Surrogate-model predictions

[estimated r²SCAN+rVV10] I41md NbAs(101) on C2/m CuAl(11-2): ideal work of separation = 2.6 J m-2
[estimated r²SCAN+rVV10] BaMoO₃ (100) [Pm3̄m]/YB₂ (101̄0) [P6/mmm]: ideal work of separation = 4 J m-2
[estimated r²SCAN+rVV10] PbBrF (001) [P4/nmm]/PdS (001) [P4₂/m]: ideal work of separation = 0.3 J m-2
[estimated r²SCAN+rVV10] Ta₄N₅ (001) [I4/m]/Ti₅Si₄ (001) [P4₁2₁2]: ideal work of separation = 3.1 J m-2
[estimated r²SCAN+rVV10] Ni₂Ge (100) [Pnma]/ZrGe (001) [Pnma]: ideal work of separation = 3.1 J m-2
[estimated r²SCAN+rVV10] HoRh (110) [Pm3̄m]/BaSe (100) [Fm3̄m] (remark: this method failed a lab check: work of separation): ideal work of separation = 0.9 J m-2
[estimated r²SCAN+rVV10] Nb₃Pt (110) [Pm3̄n]/InBr (110) [Cmcm] (remark: this method failed a lab check: work of separation): ideal work of separation = 2.1 J m-2
[estimated r²SCAN+rVV10] Cu (100) [Fm3̄m]/ErMg (100) [Pm3̄m]: ideal work of separation = 2.8 J m-2